# Learned estimates of DFT results for possibly hypothetical materials

With ML-r2SCAN, we obtain for a neutral zinc monovacancy (V_Zn) in LaZnPO (No. 166) (zinc chemical potential at its upper limit) a formation energy E_f of 2.06 eV.

With ML-r2SCAN, we obtain for a neutral Ti vacancy in Ti2Cu3 (P4/nmm) (Ti-rich) a formation energy E_f of 2.43 eV.

Calculations on a neutral S vacancy in Ag2GaFeS4 (I-4) (S-rich) with ML-r2SCAN+rVV10 yield a formation energy E_f of 2.49 eV.

With ML-r2SCAN, we obtain for a neutral nitrogen monovacancy (V_N) in TaTi4N6 (No. 12) (nitrogen chemical potential at its upper limit) a formation energy E_f of 2.86 eV.